Compound & Space group & Theory & Bulk resistivity at room temperature [μΩ cm] \\
\hline
C2Co6Hf3Si3Zn4 & P4/mmm & ML-DFT (r2SCAN) & 50 \\
In3Se2 & R-3m & ML-DFT-PBEsol & 35.3 \\
NiSiTi & P-6m2 & ML-DFT (r2SCAN) & 38.8 \\
GaW3 & Pmna & ML-PBEsol + spin-orbit coupling & 22.2 \\
Tb2MgGe2 & P4/mbm & ML-DFT (r2SCAN) & 37.2 \\
MgMn2P3Sc2Si & Cmme & ML-DFT (r2SCAN) & 79 \\
Y3Zn32Ga12Ni6 & P3112 & ML-DFT-PBEsol & 23.1 \\
Co2GePd4Si3 & I4/mmm & ML-PBEsol + spin-orbit coupling & 18.8 \\